Si(111)–NbAu₂ interface by ML-r2SCAN with HSE06 band edges (remark: this method failed a lab check) -> electron injection barrier 0.55 eV